Estimated by a model fitted to DFT

Q: What does ML-predicted HSE06 give for the nearest-neighbour configuration of a single Si atom replacing C and the Fe_i defect in C in Fd-3m (remark: shallow levels aren't counted)?
A: The position of the +1/0 level above the VBM is 3.49 eV.

Q: What does ML-estimated HSE06 give for the Be_Ti-Sr_Ti complex in rutile TiO2?
A: The defect-pair binding energy for Be_Ti(-2) + Sr_Ti(0) → Be_Ti–Sr_Ti(-2) is 1.2 eV.

Q: What does ML-estimated HSE06 give for an interstitial H atom paired with the Se_O substitutional defect at nearest-neighbour distance in α-Al2O3 in R-3c?
A: The pair binding energy for a Fermi level at mid-gap is 0.54 eV.

Task: estimate the surrogate HSE06 result for a Cl interstitial paired with a Ni_i interstitial in silicon.
Answer: energy lowering upon pairing, Cl_i(0) + Ni_i(0) → Cl_i–Ni_i(0) 0.32 eV

Q: What does estimated HSE06 give for calcium substituting for boron next to interstitial chlorine in cubic BN (remark: shallow levels aren't counted)?
A: The 0/-1 level below the conduction band minimum is 1.27 eV.

Q: What does estimated HSE06 give for bismuth migration by the vacancy mechanism in SiC in P63mc (4H, on C's site, paired with a vacancy of C, charge 0)?
A: The migration barrier is 5.24 eV.

Task: estimate the ML-estimated HSE06 result for Cl at an interstitial site directly beside one Li atom in an interstitial position in monoclinic ZrO2 in P21/c.
Answer: complex binding energy for total charge 0 0.64 eV

Task: estimate the surrogate HSE result for a copper interstitial defect adjacent to a vanadium interstitial defect in sinoite (disilicon dinitride oxide) (remark: shallow levels aren't counted).
Answer: (+1/0) thermodynamic transition level above the valence band edge 4.06 eV

Task: estimate the ML-predicted HSE06 result for interstitial Be beside a W atom occupying an Y site in bixbyite Y2O3.
Answer: pair binding energy (W_Y(+3) + Be_i(+2) → W_Y–Be_i(+5)) -1.19 eV

Q: What does surrogate HSE06 give for an Ag atom occupying a Zn site next to an O_i interstitial in zinc-blende ZnSe in F-43m (remark: shallow levels aren't counted)?
A: The location of ε(0/-1) above the valence band edge is 0.61 eV.

Q: What does ML-predicted r2SCAN give for mobile interstitial Zr in charge state +1 in ZnTe (zinc-blende)?
A: The activation energy for migration is 1.56 eV.

Q: What does surrogate HSE06 give for a nearest-neighbor pair of a S atom occupying a N site and Mo on the Ga site in α-GaN?
A: The binding energy (positive if they attract) (Mo_Ga(+2) + S_N(+1) → Mo_Ga–S_N(+3)) is -1.16 eV.

Q: What does ML-estimated HSE06 give for interstitial Be and a single W atom replacing Hf on neighbouring sites in HfO2 in Pca21 (remark: shallow levels aren't counted)?
A: The (-2/-3) level measured from the valence band maximum is 5.1 eV.

Task: estimate the surrogate r2SCAN result for migration of interstitial iron in GaAs in F-43m (zinc-blende, charge +2).
Answer: rate-limiting migration barrier 0.57 eV

Q: What does ML-predicted HSE06 give for a single C interstitial immediately neighbouring one Lu atom in place of a host Zn atom in sphalerite (ZnS)?
A: The energy released by the reaction Lu_Zn(+1) + C_i(-1) → Lu_Zn–C_i(0) is 1.17 eV.

Q: What does surrogate HSE06 give for a complex of an oxygen atom occupying a sulfur site and an extra, interstitial oxygen atom in 2H-MoS2?
A: The binding energy for all-neutral constituents is 0.44 eV.

Q: What does surrogate HSE06 give for the K_Hf-Sr_Hf complex in Hf0.5Zr0.5O2 in hafnia's polar orthorhombic form, with Hf and Zr in alternate (001) planes?
A: The complex binding energy, K_Hf(-1) + Sr_Hf(0) → K_Hf–Sr_Hf(-1) is 1.01 eV.

Q: What does surrogate HSE06 give for the first-neighbour pair formed by interstitial Be and the Na_Al substitutional defect in cubic AlAs?
A: The neutral-state association energy is 3.38 eV.

Task: estimate the ML-estimated HSE06 result for W atom at an interstitial site in charge state +6 in litharge-type SnO.
Answer: diffusion barrier 1.72 eV

Q: What does ML-predicted HSE06 give for the Ta_Ga substitutional defect immediately neighbouring one Mg atom in place of a host Ga atom in β-Ga2O3?
A: The energy lowering upon pairing, Mg_Ga(-1) + Ta_Ga(+1) → Mg_Ga–Ta_Ga(0) is 0.51 eV.

Task: estimate the surrogate HSE06 result for a nearest-neighbor pair of Si on the Zn site and N on the O site in crystalline InGaZnO4, with Ga and Zn ordered in rows (remark: shallow levels aren't counted).
Answer: +4/+2 thermodynamic level (from VBM) 0.39 eV

Task: estimate the ML-estimated HSE06 result for interstitial N and a single Cr interstitial side by side in α-quartz SiO2 in P3221.
Answer: binding energy (positive if they attract) (Cr_i(+1) + N_i(0) → Cr_i–N_i(+1)) 2.81 eV

Q: What does surrogate r2SCAN give for the +1 state of B on interstitial sites in GeO2 (rutile)?
A: The long-range migration barrier is 1.3 eV.

Q: What does ML-predicted HSE06 give for the Ga_Zn-Mo_Zn pair in wurtzite ZnO?
A: The energy gain upon Ga_Zn(+1) + Mo_Zn(+2) → Ga_Zn–Mo_Zn(+3) is -0.91 eV.

Q: What does ML-estimated HSE06 give for S on O's site next to interstitial K in bixbyite In2O3?
A: The energy lowering upon pairing, S_O(+4) + K_i(+1) → S_O–K_i(+5) is -1.15 eV.

Q: What does estimated HSE06 give for a complex of Fe on the Ti sublattice and Si substituting for Ti at nearest-neighbour separation in tetragonal SrTiO3?
A: The binding energy of the pair in charge state -1 is -0.06 eV.

Task: estimate the ML-HSE06 result for the Hf_Zr-Li_i complex in zircon-type ZrSiO4 (remark: shallow levels aren't counted).
Answer: (-1/-2) level measured from the valence band maximum 6.42 eV

Task: estimate the ML-estimated HSE06 result for Fe at a site normally held by Al adjacent to Li occupying one Al site in wurtzite AlN.
Answer: binding energy for all-neutral constituents 0.4 eV

Q: What does ML-predicted HSE06 give for Ta substituting for Hf paired with the O vacancy in hafnon, HfSiO4?
A: The charge-neutral pair binding energy is 0.73 eV.

Task: estimate the estimated HSE06 result for an arsenic atom occupying a germanium site next to an extra, interstitial potassium atom in diamond-cubic Ge in Fd-3m.
Answer: fixed-charge binding energy for As_Ge(+1) + K_i(+1) → As_Ge–K_i(+2) -0.27 eV